{"formula": "amorphous SiO2–HfO2 dielectric stack incorporating a layer of C–In–O with cation fractions of 75% C and 25% In", "xc": "ML-DFT-r2SCAN", "remark": "a learned potential made the glass; this method failed a lab check; the HfO2 is largely crystalline", "ΔVth [V]": -0.44}
{"formula": "PaPO5", "sg": "Cc", "xc": "ML-DFT-PBEsol", "bulk modulus B [GPa]": 60}